GaAlP₂ (Pmc2₁, #26), 300 K by ML-r²SCAN => lattice thermal conductivity κl in the absence of isotopic disorder 55 W/m-K